ML estimates for possibly hypothetical materials (not simulated directly):

With ML-r²SCAN+rVV10, we obtain for Cs3AsO3 [P213, #198] (T/K = 300) an isotopically pure lattice thermal conductivity of 0.5 W/(m K).
Calculations on 1L-GaS in contact with Tl(0001) with ML-r²SCAN+rVV10 with HSE06 band edges (remark: this method failed a lab check) yield an electron barrier of 0.3 eV.
With ML-r2SCAN, we obtain for Ta2MoN5 [Immm, #71] a shear modulus of 137 GPa.
With ML-r²SCAN+rVV10, we obtain for 1L-α-In2Se3 (tetrahedral In down) in contact with ZrTe2 a unrelaxed work of separation of 0.3 J/m².